a-Si81B13N6 (density 2.483 g/cm³) by ML-r2SCAN+rVV10 (remark: a learned potential made the glass) => Young's modulus 132 GPa
Ag2GeS3 [Cc], germanium-site vacancy by ML-r2SCAN with HSE06 band edges (remark: further charges may be stable) => transition level above valence band (+1/0) 0.40 eV
Ca3BN3 [P4/mmm], oxygen substituting for nitrogen by ML-HSE (remark: further charges may be stable) => transition level above valence band (+1/0) 1.30 eV
HfCa6O8 [Fm-3m], antisite hafnium on the calcium sublattice, under the most favorable growth conditions for the defect by ML-r2SCAN with HSE06 band edges (remark: further charges may be stable) => formation energy with Fermi level in mid gap -2.20 eV
IrGa on ZnSe(110) by ML-r2SCAN with HSE06 band edges (remark: this method failed a lab check) => electron barrier 0.98 eV
amorphous Co75Ta16Al9 oxide by ML-r2SCAN+rVV10 (remark: a learned potential made the glass) => density 6.10 g/cm³
a-Ga0.8Si0.2O1.6/ML MoS2 interface by ML-r2SCAN with hybrid band edges (remark: a learned potential made the glass; this method failed a lab check) => electron barrier 0.55 eV
GeSeS3 [I-42m], native germanium interstitial, under the most favorable growth conditions for the defect by ML-r2SCAN+rVV10 with HSE06 band edges (remark: further charges may be stable) => formation energy with Fermi level in mid gap 2.12 eV
SnRaN2 [Cmce] by ML-r²SCAN => static dielectric constant 21.3
Pt5Ga3 on Ge(001) by ML-r2SCAN with HSE06 band edges (remark: this method failed a lab check) => electron barrier 0.65 eV
MnOF [C2/m], (131) face, from the bulk band edges by ML-r2SCAN+U => ionization energy 6.95 eV
Sn(100) on a X2 oxyorthosilicate-structured Y2SiO5(−111) substrate by ML-r2SCAN+rVV10 with HSE06 band edges => electron barrier 2.92 eV
MgBaO2 [Cmcm], lithium substituting for magnesium by ML-DD-RSH-CAM (remark: further charges may be stable) => transition level above valence band (0/-1) 2.02 eV
CaZnSiO4 [P21] by ML-r²SCAN => static dielectric constant 8.7
a-La0.65Hf0.18Si0.17O1.391N0.19 by ML-r2SCAN+rVV10 (remark: a learned potential made the glass) => formation energy -3.38 eV/atom
Lu4PtSi2 [Pmm2] by ML-r²SCAN => formation energy -0.93 eV per atom